ML estimates (not first-principles results).

[ML-r²SCAN] Ta3Pd/amorphous SiO2 interface (remark: a learned potential made the glass; this method failed a lab check): effective work function = 4.16 eV
[ML-r2SCAN+rVV10 with HSE06 band edges] hexagonal ordered W0.5Mo0.5Se2 (No. 187), As_Se defect (remark: further charges may be stable): transition level above valence band (0/-1) = 0.08 eV